Machine-learning estimates, not calculations

When P63/mmc MnSb(10-11) on Cmcm CrB(010) is calculated with estimated r2SCAN+rVV10, the work per unit area to separate the interface into two free surfaces is 3.4 J/m².